These calculated values have been blurred a little, so none is exact.

Approximate r2SCAN+rVV10 with HSE06 band edges puts the VBO (film − the substrate) for the orthorhombic In<sub>4</sub>Te<sub>3</sub>(010)/orthorhombic YF<sub>3</sub>(010) heterojunction at 5.91 eV.
For reference, the approximate r2SCAN+rVV10 with HSE06 band edges VBO (film − the substrate) for the trigonal BaMg<sub>2</sub>Bi<sub>2</sub>(10-11)/cubic antiperovskite Ca<sub>3</sub>PN(100) heterojunction is about 0.24 eV.
Using approximate r2SCAN+rVV10 with HSE06 band edges, we find that the VBO (film − the substrate) for the tetragonal BaTiO<sub>3</sub>(110)/orthorhombic Sb<sub>2</sub>S<sub>3</sub>(100) heterojunction is about -1.31 eV.
According to approximate r2SCAN+rVV10 with HSE06 band edges, the VBO (film − the substrate) for the cubic SnTe(111)/rhombohedral GeSb<sub>2</sub>Te<sub>4</sub>(0001) heterojunction equals about 0.44 eV.
Approximate r2SCAN+rVV10 with HSE06 band edges | the tetragonal AlGaAs<sub>2</sub>(100) [zincblende (110)]/rock-salt HoN(100) heterojunction (remark: 4f levels left out) | VBO (film − the substrate) | about 0.83 eV
Approximate r2SCAN+rVV10 with HSE06 band edges VBO (film − the substrate) for the tetragonal MnO<sub>2</sub>(110)/tetragonal InGaSb<sub>2</sub>(100) [zincblende (110)] heterojunction: about -1.61 eV.
Modelling the rhombohedral Bi<sub>2</sub>GeTe<sub>4</sub>(0001)/hexagonal Si<sub>3</sub>N<sub>4</sub>(10-10) heterojunction with approximate r2SCAN+rVV10 with HSE06 band edges, one finds that the VBO (film − the substrate) is 1.7 eV.
With the approximate r2SCAN+rVV10 with HSE06 band edges functional, the VBO (film − the substrate) for the tetragonal Ga<sub>2</sub>AsP(100) [zincblende (110)]/tetragonal Cu<sub>2</sub>CdGeSe<sub>4</sub>(001) heterojunction works out to -0.2 eV.
Approximate r2SCAN+rVV10 with HSE06 band edges puts the VBO (film − the substrate) for the monoclinic Pb<sub>2</sub>O<sub>3</sub>(10-1)/rock-salt MgO(100) heterojunction at 0.1 eV.
Within the approximate r2SCAN+rVV10 with HSE06 band edges approximation, the VBO (film − the substrate) for the tetragonal CdSnP<sub>2</sub>(110)/perovskite KMgH<sub>3</sub>(110) heterojunction takes the value 1.95 eV.
